Values estimated by a neural network for known or invented materials (not first-principles results):

eulytine-type Bi₄Ge₃O₁₂ by ML-r2SCAN -> mean linear CTE at room temperature 6.9 10⁻⁶/K
Ca₂V₂O₇(001) surface (P1̄, no. 2) by ML-r2SCAN+rVV10 -> VBM depth below vacuum 6.98 eV
Ba11Ag2Bi4Te12 (P21) by ML-r2SCAN+rVV10 -> effective mass of holes 1.36 m0
ZnBe (Pm3̄m, no. 221) by ML-r2SCAN -> room-temperature resistivity 5.2 micro-ohm cm
FeRh3Ga2 (P4/mmm), (001) surface by ML-r2SCAN -> γ_surf 2.03 J m⁻²
amorphous Si40Ge17S19Al24 by ML-r2SCAN (remark: a learned potential made the glass) -> dielectric constant κ (static) 14.0
Na₃PdH₅(301) surface (P4/mbm, no. 127) by ML-r2SCAN -> VBM depth below vacuum 4.42 eV
ZnTi on top of a-Al₂O₃ by ML-r2SCAN (remark: a learned potential made the glass; this method failed a lab check) -> effective work function 3.83 eV
GaN covered by a-Ti₀.₇Hf₀.₃O₂ by ML-r2SCAN with hybrid band edges (remark: a learned potential made the glass; this method failed a lab check) -> CBO (Ti₀.₇Hf₀.₃O₂ − GaN) 0.81 eV
Fm3̄m CeO₂(111) with a Fm3̄m Ag(110) overlayer by ML-r2SCAN+rVV10 with HSE06 band edges (remark: this method failed a lab check) -> n-SBH 0.69 eV
Nb₃Te/Ge(110) stack by ML-r2SCAN -> interfacial energy γ 0.54 J m⁻²
Hf₄Mn₉Sn₂Sb₂As₃ (P4̄m2, no. 115) by ML-r2SCAN, quasi-harmonic to first order -> direction-averaged linear expansion coefficient αL(300 K) computed with the r2SCAN functional 13.3 10⁻⁶/K
AgMg₂InSe₄ (Cm, no. 8), Zn dopant on an In site by ML-r2SCAN+rVV10 with HSE06 band edges (remark: further charges may be stable) -> (0/1-) defect level above the top of the valence band 0.34 eV
Mg₄IrZn(103) surface (I4/mcm, no. 140) by an ML model of the study of adsorption in HSE06+D4 (starting from r2SCAN's structures) -> energy of adsorption of hydrogen from D4-corrected HSE06 -0.58 eV
CuZn₂GaTe₄ (I4̄2m, no. 121), H in an interstitial position by an ML model of the study of a defect (r2SCAN, against HSE06's band edges) (remark: further charges may be stable) -> E_f(defect) at EF = (EV + EC)/2 for the most favorable chemical potentials 2.01 eV
YNb₅Ge₃C₂ (R3, no. 146) by ML-r2SCAN -> bulk modulus K 172 GPa